Estimates, from a fitted model

# ML-estimated Debye temperature θ_D [K]; ML-estimated thermal conductivity [W m⁻¹ K⁻¹]; ML-estimated average atomic volume [Å³]; ML-estimated bulk modulus [GPa]
BSe2 (boron diselenide) (space group Pmn21, no. 31): 180 6.2 23 14
Ag3Zn2TaO6: 280 1.83 13.2 130
SrCu2SnS2Se2: 240 0.86 24 49
Zr7Pd3: 240 12.6 20 120
Cr0.73Ru0.27: 490 11.2 12.6 220
NaI0.92Br0.08: 170 1.17 34 17
BaY1.88Dy0.12NiO5: 390 2.45 13.6 130
Cd2Pb: 120 24.4 26 42